| compound | symmetry | functional | estimated band gap [eV] |
|---|---|---|---|
| V6MoGe | Cmmm | ML-r2SCAN | 0.00 |
| Y4GaSbS9 | Aea2 | ML-r2SCAN | 2.64 |
| Ba₃La₅Y₂AgTe₁₈ | P3̄m1 | ML-r²SCAN+rVV10 | 0.00 |
| Ti₂InCu₆SbP₄ | Cc | ML-r²SCAN+rVV10 | 0.00 |
| C₁₁H₁₂N₆O₃ | Cc | ML-r²SCAN+rVV10 | 2.80 |
| C₁₆H₁₅N₃O₂Se | P1̄ | ML-r²SCAN+rVV10 | 2.42 |
| Hf₃B₂C₂ | R3̄m | ML-r2SCAN | 0.00 |
| Li₂BiSb₄TeS₁₂ | P1 | ML-r²SCAN+rVV10 | 0.36 |